At the ML-r²SCAN level, MnPt2Sn4 in R-3m shows a bulk modulus of 100 GPa.

According to ML-HSE, a CsSm5Te8(100) slab in C2/m (from the bulk band edges) (remark: 4f levels left out) has an ionization potential of 4.24 eV.

At the ML-HSE level, a Ba3Y2MoO9(10-13) slab in P-3m1 (from the bulk band edges) shows an ionization potential of 5.87 eV.

At the ML-r2SCAN+rVV10 with HSE06 band edges level, the lanthanum gallate (120)–nickel monoaluminide (110) interface shows an electron barrier of 2.13 eV.

According to ML-HSE, a native F interstitial in Ba3AlF9 in Pnma (remark: further charges may be stable) has a transition level above valence band (+1/0) of 0.63 eV.

At the ML-r2SCAN with HSE06 band edges level, YAg on Ga2AsP(001) (remark: this method failed a lab check) shows an electron barrier of 0.69 eV.

At the ML-r2SCAN+rVV10 level, the B-terminated tantalum diboride (0001)–platinum(001) interface (remark: this method failed a lab check) shows a work of separation of 4.32 J/m².

At the ML-r2SCANh level, InAl26P27 in F-43m shows a static dielectric constant of 9.3.

At the ML-r2SCAN+rVV10 with HSE06 band edges level, the SnO2-terminated barium stannate (001)–tantalum(110) interface shows an electron barrier of -0.65 eV.

At the ML model of a learned potential level, glassy Si0.59Al0.36Ti0.05O1.585N0.157 shows a density of 2.51 g/cm³.

According to ML-DD-r2SCANH with spin-orbit coupling, BaNb2O6 in C2/m has a predicted band gap of 6.22 eV.

At the ML-r²SCAN level, Y3Co7Ni2 in R-3m shows a predicted band gap of 0.00 eV.

According to ML-r²SCAN, glassy 48.4Al2O3·26.6MgO·17.2SiO2·7.8B2O3 (remark: a learned potential made the glass) has a static dielectric constant of 7.6.

According to ML-r²SCAN, Nd4Sm2Hf3Si3O21 in P-6c2 (remark: without LO-TO splitting) has a highest zone-center phonon of 1000 cm-1.

According to ML-HSE, KScP2O7 in P21/c has a predicted band gap of 7.04 eV.

At the ML-r2SCAN+rVV10 level, tetragonal ruthenium dioxide (110) grown on orthorhombic BiCuS2(001) (remark: this method failed a lab check) shows a work of separation of 0.89 J/m².

According to ML-HSE, Y on Li's site in Li4SrAs2 in R-3m (remark: further charges may be stable) has a transition level above valence band (+1/0) of 1.49 eV.

According to ML-r²SCAN, the (110) face of Cu2O (copper(I) oxide) in Cmcm has an adsorption energy of F by r2SCAN of -0.01 eV.

At the ML-r²SCAN level, LiCa2InS4 in P2/c shows a predicted band gap of 2.37 eV.

According to ML-r2SCAN on a learned potential's paths, migration of the Li vacancy in Li4PaSb3O12 in R3 (ion charge: 1, path: the easiest) has a migration barrier of 1.29 eV.

At the ML model of the study of a defect (r2SCAN, against HSE06's band edges, with one trapped carrier's self-interaction removed) level, a Li-for-Hg substitution in HgZn3S4 in Pmn2_1 (remark: further charges may be stable) shows a defect's formation energy in mid-gap, under the growth that favours it of -0.06 eV.

According to ML-r²SCAN, a Zn2(OH)Cl(011) slab in P2_1/m (from the bulk band edges) has an ionization potential of 7.05 eV.

At the ML-r²SCAN level, BaAu4Sn in C2/m shows a plasma energy in r2SCAN of 3.89 eV.

At the ML-r2SCAN+rVV10 with HSE06 band edges level, the tantalum(V) nitride (110)–beryllium(0001) interface shows an electron barrier of 0.38 eV.

According to ML-r2SCAN+rVV10, glassy 70.9Al2O3·15.4TiO2·13.7HfO2 (remark: a learned potential made the glass) has a density of 3.95 g/cm³.

According to ML-r2SCAN+rVV10, tetragonal zirconium dihydride (101) grown on cubic ZrRu(100), fit 3 (remark: this method failed a lab check) has a work of separation of 3.54 J/m².

According to ML-r²SCAN, MgPt2Zn9 in I4_1/amd has a bulk modulus of 115 GPa.

At the ML-r2SCAN+rVV10 and HSE06 level, LiMn4FeW2O12 in P1 shows an electronic permittivity of 5.03.

According to ML-r2SCAN+rVV10, La2Pd in Cmce has a predicted band gap of 0.00 eV.

According to ML-r2SCAN+rVV10, glassy 96.4SrO·3.6In2O3 (remark: a learned potential made the glass) has a density of 4.53 g/cm³.

At the ML-r2SCAN with HSE06's shift level, glassy B0.73Ti0.22Si0.05O0.995N0.427 (remark: a learned potential made the glass; this method failed a lab check) shows a predicted Tauc gap of 3.69 eV.

At the ML-HSE level, BiMg2O2(TaO4) in Cmcm shows an electronic permittivity of 3.52.